Estimates for ideal, clean interfaces

CuAu(101) on TaN(10−11) (ε-TaN structure) by ML-estimated r2SCAN+rVV10 (remark: this method has passed no lab check, and failed one on pairs that react) -> W_sep 2.66 J/m^2
Sr₃SnO(110) on a Ti₂AlN(0001) substrate by ML-estimated r2SCAN+rVV10 -> W_sep 1.43 J/m^2
MgAu(100) on a Mo₂N(001) substrate by ML-estimated r2SCAN+rVV10 -> W_sep 2.41 J/m^2
Be(10-10) on a TiRu(111) substrate by ML-estimated r2SCAN+rVV10 -> W_sep 5.15 J/m^2
Pb(001)/C49-structured HfSi₂(111) stack by ML-estimated r2SCAN+rVV10 (remark: this method has passed no lab check, and failed one on pairs that react) -> W_sep 1.14 J/m^2
ZrH₂(101) on a WC(10-10) substrate by ML-estimated r2SCAN+rVV10 -> W_sep 3.74 J/m^2
Im-3m W(100) on F-43m CdTe(100) by ML-estimated r2SCAN+rVV10 (remark: this method failed a lab check: work of separation) -> W_sep 2.34 J/m^2
LaP(100) on a RuP₂(101) substrate by ML-estimated r2SCAN+rVV10 -> W_sep 1.82 J/m^2
hexagonal MoTe₂(0001) on a BaS(100) substrate by ML-estimated r2SCAN+rVV10 -> W_sep 0.38 J/m^2
CoSi₂(111) on a TaB(010) substrate by ML-estimated r2SCAN+rVV10 -> W_sep 4.65 J/m^2
F-43m BP(100) on I4/mmm Ca4P2O(001) by ML-estimated r2SCAN+rVV10 -> W_sep 2.66 J/m^2
In(101)/rhenium diboride-structured ReB₂(11−20) stack by ML-estimated r2SCAN+rVV10 (remark: this method has passed no lab check, and failed one on pairs that react) -> W_sep 2.57 J/m^2